Properties predicted by machine learning for real and hypothetical materials (not first-principles results):

We ran ML-r²SCAN+U shifted to the HSE06 gap on Mn2In3AsO9 in R-3 and found that its efficiency of an ideal solar cell 0.5 μm thick by direct absorption is 11 %.
We ran ML-r²SCAN+rVV10 shifted to the HSE06 gap on KVSeBr4 in C2 and found that its efficiency of an ideal solar cell 0.5 μm thick by direct absorption is 26 %.
When potassium neodymium tetraphosphate in P21 is calculated with ML-r²SCAN shifted to the HSE06 gap, the efficiency of an ideal solar cell 0.5 μm thick by direct absorption is 0 %.
When La4O4(SbO4)Br in P42/m is calculated with ML-r²SCAN shifted to the HSE06 gap, the efficiency of an ideal solar cell 0.5 μm thick by direct absorption is 0 %.
We ran ML-r²SCAN shifted to the HSE06 gap on K2Sr2Te3 in R-3m and found that its efficiency of an ideal solar cell 0.5 μm thick by direct absorption is 2 %.
We ran ML-r²SCAN+rVV10 shifted to the HSE06 gap on N22H26O4 in Pc and found that its efficiency of an ideal solar cell 0.5 μm thick by direct absorption is 0 %.
We ran ML-r²SCAN shifted to the HSE06 gap on La2O(CN2)2 in C2/c and found that its efficiency of an ideal solar cell 0.5 μm thick by direct absorption is 0 %.
We ran ML-r²SCAN+U shifted to the HSE06 gap on SiIrF6 in R-3 and found that its efficiency of an ideal solar cell 0.5 μm thick by direct absorption is 0 %.
We ran ML-r²SCAN+rVV10 shifted to the HSE06 gap on Zn4CdGe6Se9S2 in P-1 and found that its efficiency of an ideal solar cell 0.5 μm thick by direct absorption is 21 %.
We ran ML-r²SCAN+rVV10 shifted to the HSE06 gap on Sr2H2Se in P4mm and found that its efficiency of an ideal solar cell 0.5 μm thick by direct absorption is 0 %.
When Po8As8I7Br in P63mc is calculated with ML-r²SCAN+rVV10 shifted to the HSE06 gap, the efficiency of an ideal solar cell 0.5 μm thick by direct absorption is 25 %.
We ran ML-r²SCAN+rVV10 shifted to the HSE06 gap on C12H12Cl2N2O3 in P-1 and found that its efficiency of an ideal solar cell 0.5 μm thick by direct absorption is 0 %.
We ran ML-r²SCAN shifted to the HSE06 gap on MgBeP4N8 in P-1 and found that its efficiency of an ideal solar cell 0.5 μm thick by direct absorption is 0 %.
When LiNbSe3 in P-1 is calculated with ML-r²SCAN shifted to the HSE06 gap, the efficiency of an ideal solar cell 0.5 μm thick by direct absorption is 23 %.
When sodium pentasulfide in Pnma is calculated with ML-r²SCAN shifted to the HSE06 gap, the efficiency of an ideal solar cell 0.5 μm thick by direct absorption is 5 %.
When GaRuSbO6 in P3m1 is calculated with ML-r²SCAN shifted to the HSE06 gap, the efficiency of an ideal solar cell 0.5 μm thick by direct absorption is 19 %.